Estimates, from a fitted model

# ML-estimated bulk modulus [gigapascals]; ML-estimated formation energy [eV per atom]
K2CeMn2Nb2O12, 110 -2.66
Zn3Co2O6, 200 -1.57
nickel rhodite, 190 -1.04
K0.56Na1.44MgC2O6, 62 -2.13
Nd4Eu3Fe3O15, 146 -3.12
AlYPt, 119 -1.14
La0.03Pr2.97AlO, 74 -1.43
BaKSb, 22.5 -0.92
hexagonal Al0.539Nb3Te3Se (P63/m, hexagonal), 73 -0.63
SrHfSi2O7, 127 -3.45
Br3GeIn, 14.2 -0.76
TlH2N4O4, 16.8 -0.15
Cl2PtO2, 35.3 -0.47
RePd2, 245 -0.02
CeInO3, 155 -2.90
cubic Ti0.81Hf0.19H2 (Fm-3m, cubic), 132 -0.47
Fe2Ir2O7 (Fd-3m), 253 -1.22
PbV2O7, 50.1 -1.89
GdCoO3, 177 -2.59
GeO1.84S0.16, 53 -1.84
Mg(GaH4)2, 11.8 0.00
Fe(AsSe2)2, 29.1 -0.23
NbPd2, 205 -0.37
monoclinic Ir3Te4 (C2/m, monoclinic), 84 -0.22